All results below come from a machine-learned surrogate that estimates what the named method would give; none is a calculation or measurement. Some random noise has been added.

With the ML-estimated r2SCAN functional, the segregation energy (dopant energy at the best interface site minus that inside the semiconductor) for a single Se atom replacing Ge at the plane of contact between amorphous HfO2 and Ge(001) (remark: an idealized interface; a learned potential made the glass) works out to -1.29 eV.
[ML-estimated HSE06] The binding energy (neutral pair relative to its separate neutral parts, positive if bound) for Cl at a site normally held by N in the first coordination shell of one Sn atom in place of a host B atom in BN (F-43m) is -1.05 eV.
Modelling a substitutional In atom at an interface site in the NiGe (MnP type)/Si(111) stack (remark: an idealized interface) with ML-estimated r2SCAN, one finds that the minimum segregation energy (interface minus semiconductor interior, at the most favourable site) is -1.4 eV.
For the interface between Ag(111) and Mo-ended A15-type Mo3Si(001) containing 10.5 atoms of Cl per square nanometre (remark: not checked against measurements), we find the ML-estimated r2SCAN work of separation after relaxation to be 0.5 J/m2.
